Estimates, from a fitted model

For each compound: ML-estimated lattice constant c [Å]; ML-estimated volume modulus [GPa]; ML-estimated melting point [kelvin]
La0.85Sr1.15MnO4 (lanthanum strontium manganese oxide) (space group No. 139): 13.14 130 2000
KGaTiO4 (potassium gallium titanium oxide) (space group No. 146): 10.21 52 1400
Yb-Ir-In compound YbIrIn (space group No. 186): 5.11 110 1500
K2Cd(TeO3)2 (space group R-3m): 15.04 40 1100
SiK2Ge3O9 (space group P63/m): 8.74 90 1400
HfAs3H4Se6N (space group No. 146): 11.69 18 670
NiAsTe (space group No. 129): 6.78 90 1100
Ce0.85Ta0.15 (space group P63/mmc): 8.13 27 900